Calculated results with some random noise added

According to approximate DFT-HSE06, a Sn substitutional on In complexed with Zn on the Ga site in InGaZnO₄ in P2/m (long-range-ordered alloy) has a transition level above valence band (+1/0) of 0.61 eV.

According to approximate DFT-HSE06, a vacant Al site complexed with a vacant O site in rhombohedral LaAlO₃ in R-3c (remark: the host may rearrange around v_Al–v_O(+1)) has a transition level above valence band (+1/-1) of 0.94 eV.

According to approximate DFT-HSE06, a Mg substitutional on Hf complexed with a Sn substitutional on Hf in baddeleyite-type HfO₂ (remark: the host may rearrange around Mg_Hf–Sn_Hf(+2); the host may rearrange around Mg_Hf–Sn_Hf(+1); a lower state of Mg_Hf–Sn_Hf(+1) may be missing) has a transition level above valence band (+2/+1) of 0.21 eV.

At the approximate DFT-HSE06 level, a Sc substitutional on Zr in m-ZrO₂ (remark: the host may rearrange around Sc_Zr(+1)) shows a transition level above valence band (+1/0) of 0.88 eV.

At the approximate DFT-HSE06 level, a F substitutional on O complexed with a Mg substitutional on Sc in C-type Sc₂O₃ (remark: a level of F_O–Mg_Sc(-2) may be missing) shows a transition level above valence band (0/-2) of 5.76 eV.

According to approximate DFT-HSE06, a Fe substitutional on Ga complexed with a Zn substitutional on Ga in monoclinic Ga₂O₃ has a transition level above valence band (0/-1) of 0.79 eV.

At the approximate DFT-HSE06 level, a F substitutional on O complexed with a Si substitutional on Hf in ordered Hf₀.₅Zr₀.₅O₂ in Pc (long-range-ordered alloy) (remark: some electrons of F_O–Si_Hf(-2) may be the host's own) shows a transition level above valence band (-1/-2) of 4.91 eV.

At the approximate DFT-HSE06 level, a P substitutional on Si complexed with O at an interstitial site in 4H-SiC shows a transition level above valence band (+1/-1) of 2.3 eV.

According to approximate DFT-HSE06, an Y substitutional on Al complexed with a vacant O site in alpha-Al₂O₃ has a transition level above valence band (0/-1) of 7.31 eV.

At the approximate DFT-HSE06 level, a Hf substitutional on Si complexed with H at an interstitial site in quartz (SiO₂) in P3₂21 shows a transition level above valence band (+1/-1) of 4.85 eV.

According to approximate DFT-HSE06, a Be substitutional on Ga complexed with a vacant In site in CuAu-I ordered In₀.₅Ga₀.₅As (long-range-ordered alloy) (remark: Be_Ga–v_In(0) can rearrange into a lower defect; the host may rearrange around Be_Ga–v_In(0); Be_Ga–v_In can rearrange into a lower defect) has a transition level above valence band (0/-2) of 1.03 eV.

According to approximate DFT-HSE06, Te on P's site next to interstitial H in zinc-blende GaP in F-43m (remark: Te_P–H_i(+2) is lower with its parts further apart) has a transition level above valence band (+2/0) of 0.82 eV.

According to approximate DFT-HSE06, an As substitutional on In in zinc blende InP has a transition level above valence band (+2/+1) of 0.95 eV.

At the approximate DFT-HSE06 level, a Sc substitutional on Ti complexed with a vacant Sr site in antiferrodistortive SrTiO₃ (remark: sensitive to the host's soft mode; the perfect host can distort, which the reference lacks; the host may rearrange around Sc_Ti–v_Sr(0)) shows a transition level above valence band (0/-3) of 0.79 eV.

At the approximate DFT-HSE06 level, substitutional Ge complexed with substitutional N in diamond cubic Si shows a transition level above valence band (0/-1) of 1.38 eV.

At the approximate DFT-HSE06 level, B on the N site complexed with a C substitutional on N in h-BN in P6₃/mmc (remark: B_N–C_N(+3) may not be converged) shows a transition level above valence band (+3/+1) of 0.32 eV.